Surrogate-model predictions

Crystal & Method & Remark & Interfacial work of separation [J m-2] \\
\hline
TiAl3 (001) on a TaAs (001) substrate & estimated r2SCAN+rVV10 & - & 4.39 \\
Tl (0001)/KCl (001) (rock salt type) stack & estimated r2SCAN+rVV10 & this method failed a lab check: a work of adhesion's change between two substrates & 0.26 \\
rhombohedral LaAlO3 (11-20) on a Ba4Sb2O (001) substrate & estimated r2SCAN+rVV10 & - & 0.9 \\
NaScO2 (0001) on a SrCN2 (11-20) substrate & estimated r2SCAN+rVV10 & - & 0.85 \\
Cd (0001)/NbSi2 (11−21) (C40 type) stack & estimated r2SCAN+rVV10 & this method has passed no lab check, and failed one on pairs that react & 1.77 \\
InSe (0001) [P-6m2] on a CaGeN2 (110) substrate & estimated r2SCAN+rVV10 & - & 0.39 \\
DyH2 (111) on an AlSb (100) substrate & estimated r2SCAN+rVV10 & this method failed a lab check: work of separation & 1.25 \\
Pnnm Zr2Se(100) on Fm-3m LuS(100) & estimated r2SCAN+rVV10 & - & 1.34 \\
LaCd (110) on a CaHCl (001) substrate & estimated r2SCAN+rVV10 & this method failed a lab check: work of separation & 0.45 \\
Fd-3m NdMg2(110) on I4/m Nb5Te4(100) & estimated r2SCAN+rVV10 & - & 1.18 \\
Al (111)/LaInO3 (001) (orthorhombic perovskite type) stack & estimated r2SCAN+rVV10 & this method failed a lab check: a work of adhesion's change between two substrates & 1.73 \\
Cmcm NaAlF4(010) on P42/mnm MgF2(110) & estimated r2SCAN+rVV10 & - & 0.34 \\
P-6m2 LiPd(10-11) on Pnma Ca2Ge(001) & estimated r2SCAN+rVV10 & this method failed a lab check: work of separation & 1.55 \\
NiS (10-11) on a ScPt3 (100) substrate & estimated r2SCAN+rVV10 & - & 2.69 \\
TmAu (100) on a RuAl (111) substrate & estimated r2SCAN+rVV10 & - & 4.16 \\
Ti5Si3 (0001) on a LaGa2 (0001) substrate & estimated r2SCAN+rVV10 & - & 3.44 \\
SrSn (001) on a ZrSi2 (010) substrate & estimated r2SCAN+rVV10 & - & 1.64 \\
Ce (111)/Li3PO4 (110) (lithiophosphate type) stack & estimated r2SCAN+rVV10 & this method failed a lab check: a work of adhesion's change between two substrates & 0.91 \\
Pd (111)/NaCl (001) (rock salt type) stack & estimated r2SCAN+rVV10 & this method failed a lab check: a work of adhesion's change between two substrates & 0.59 \\
Ni (111) on an Ag2SiS3 (001) substrate & estimated r2SCAN+rVV10 & this method failed a lab check: work of separation & 1.33 \\
P63/mmc NiSb(10-11) on P4mm BaTiO3(100) & estimated r2SCAN+rVV10 & this method failed a lab check: work of separation & 1.53 \\
Ti5Si3 (0001) on a MgPd (111) substrate & estimated r2SCAN+rVV10 & - & 3.79 \\
P63/m Ca5P3O12F(11-20) on I4/mcm TlInSe2(100) & estimated r2SCAN+rVV10 & - & 0.39 \\
P63/mmc Re(0001) on Fddd TiSi2(010) & estimated r2SCAN+rVV10 & - & 4.79 \\
tetragonal YSi2 (103) on a MgAu (110) substrate & estimated r2SCAN+rVV10 & - & 1.6 \\
Ti3SiC2 (0001) on an AgGaSe2 (103) substrate & estimated r2SCAN+rVV10 & this method failed a lab check: work of separation & 3.31 \\
PbSe (100) on a PtS (001) substrate & estimated r2SCAN+rVV10 & - & 0.32 \\
Cmcm ZrGe2(010) on P42/mnm MnO2(100) & estimated r2SCAN+rVV10 & this method failed a lab check: work of separation & 3.02 \\
Pt2Si (100) on a Ca2AsI (10-14) substrate & estimated r2SCAN+rVV10 & this method failed a lab check: work of separation & 1.33 \\
Pb (001)/Ga-terminated Ti2GaC (0001) (211 MAX type) stack & estimated r2SCAN+rVV10 & this method has passed no lab check, and failed one on pairs that react & 1.24 \\
Mo2N (100) on a Cr (110) substrate & estimated r2SCAN+rVV10 & - & 4.03 \\
Pm-3m PrHg(100) on Pm-3m ZrRu(100) & estimated r2SCAN+rVV10 & - & 3.74 \\